Read every value below as a machine-learned estimate of what the stated method would give, not as a calculation or measurement. Some random noise has been added.

The ML-r²SCAN data give the energy of segregation (dopant at the optimal interface site minus dopant in the semiconductor) for the Ti interstitial at the buried interface of VIr (relaxed from COD 2310206)-covered Si(111) (remark: an idealized interface) as about -1.8 eV.
Note that the ML-r²SCAN best-site segregation energy for the NbSi₂/SiGe(001) interface with one P atom in place of a host Si atom (remark: an idealized interface) is -1.1 eV.
We consider an interface between ZrVSi and Si(110) containing an interstitial Li atom (remark: an idealized interface), for which the ML-r²SCAN dopant segregation energy is -0.4 eV.
[ML-r²SCAN] The segregation energy (minimum dopant energy over interface sites minus its energy within the semiconductor) for a substitutional As atom where amorphous Al₂Mg₂O₅ meets Si(001) (remark: an idealized interface; a learned potential made the glass) is -0.5 eV.
With ML-r²SCAN, the minimum segregation energy (interface minus semiconductor interior, at the most favourable site) for the TiN/Si(001) interface with the Li interstitial (remark: an idealized interface) is -0.95 eV.
Modelling a single F interstitial at the interface that Ge(001) forms with PtGe₂ (CaCl2 type) (remark: an idealized interface) with ML-r²SCAN, one finds that the interface segregation energy (referenced to the dopant inside the semiconductor, negative if the best interface site attracts it) is -0.70 eV.
What does ML-r²SCAN give for the bulk-to-interface transfer energy (dopant energy at the best interface site minus that in the semiconductor) of substitutional S at the boundary between Si(001) and a film of amorphous Sc₀.₉Hf₀.₁O₁.₅₅ (remark: an idealized interface; a learned potential made the glass)? -1.4 eV.
Entry for interstitial W at the interface of Si(001) with an overlayer of Gd (remark: an idealized interface): ML-r²SCAN dopant segregation energy (positive if the dopant prefers the semiconductor interior to every interface site) = -3.6 eV.
Within the ML-r²SCAN approximation, the energy of segregation (dopant at the optimal interface site minus dopant in the semiconductor) for a substitutional P atom at the boundary between SiGe(110) and a film of Ni (remark: an idealized interface) takes the value -1.12 eV.
Using ML-r²SCAN, we find that the segregation energy (energy change on moving the dopant from inside the semiconductor to its most stable interface site) for the Au_i defect at the interface that Ge(111) forms with Li (bcc) (remark: an idealized interface) is -3.0 eV.
We report the ML-r²SCAN solute segregation energy (energy with the dopant at its preferred interface site less that with it in the semiconductor) for the Hf_i defect at the boundary between Si(001) and a film of BaGe (remark: an idealized interface) as -1.2 eV.
When the Sb-on-Si substitution in the interfacial region of Rh/SiGe(001) (remark: an idealized interface) is treated with ML-r²SCAN, the dopant segregation energy is -1.19 eV.
